Task: estimate the ML-DFT-r2SCAN result for Ti$_2$HfO (space group Cmmm).
Answer: second-order elastic constant C$_{11}$ 305 GPa

Q: What does ML-DFT-r2SCAN give for Ni5Ga (space group Cmmm)?
A: The second-order elastic constant C$_{11}$ is 280 GPa.